Calculated results with some random noise added

Formula, Space group, Case, Theory, Remark, Result
monoclinic HfO2, -, Ta substituting for Hf paired with a H atom at an interstitial site, approximate HSE06, -, defect-pair binding energy for Ta_Hf(+1) + H_i(-1) → Ta_Hf–H_i(0) 0.83 eV
wurtzite AlN, P63mc, Hf on the Al sublattice adjacent to Hf on the Al sublattice, approximate HSE06, -, binding energy with the Fermi level at the valence band's top -0.32 eV
hexagonal La2O3, -, single Zr atom replacing La and an interstitial H atom on neighbouring sites, approximate HSE06, -, pair binding energy (Zr_La(-1) + H_i(-1) → Zr_La–H_i(-2)) -0.03 eV
monoclinic ZrO2, P21/c, Ga on Zr's site next to N on O's site, approximate HSE06, -, reaction energy gain for Ga_Zr(-1) + N_O(-1) → Ga_Zr–N_O(-2) -0.11 eV
diamond (C), -, O on C's site next to S on C's site, approximate HSE06, -, pair binding energy (O_C(0) + S_C(+1) → O_C–S_C(+1)) 3.76 eV
HfZrO4, Pc, "nearest-neighbor pair of Sc replacing a Hf atom and an Al_Hf substitution, an ordered alloy", approximate HSE06, the host may rearrange around Al_Hf–Sc_Hf(0), "binding energy, neutral complex from neutral partners 1.01 eV"
rutile SnO2, P42/mnm, nearest-neighbour configuration of the O monovacancy and a vacant O site, approximate HSE06, -, complex binding energy with E_F at the conduction band's bottom 0.63 eV
diamond cubic Si, Fd-3m, Ge-on-Si substitution and substitutional Pt on the Si site side by side, approximate HSE06, -, binding energy of the complex formed via Ge_Si(0) + Pt_Si(+1) → Ge_Si–Pt_Si(+1) -0.04 eV
wurtzite GaN, -, Li atom occupying a Ga site beside Cd at a Ga site, approximate HSE06, the host may rearrange around Cd_Ga–Li_Ga(+1), pair binding energy for a Fermi level at the valence band's top 0.91 eV
cubic Y2O3, Ia-3, F_O-Si_Y pair, approximate HSE06, -, fixed-charge binding energy for F_O(+1) + Si_Y(-1) → F_O–Si_Y(0) 1.15 eV
4H-SiC, P63mc, Cl atom occupying a C site paired with a C atom at an interstitial site, approximate HSE06, Cl_C–C_i(-1) has rearranged away from the named sites, "energy lowering upon pairing, Cl_C(0) + C_i(-1) → Cl_C–C_i(-1) 3.32 eV"
α-quartz SiO2, -, interstitial K in the first coordination shell of C on the O sublattice, approximate HSE06, -, energy released by the reaction C_O(-1) + K_i(+1) → C_O–K_i(0) 1.86 eV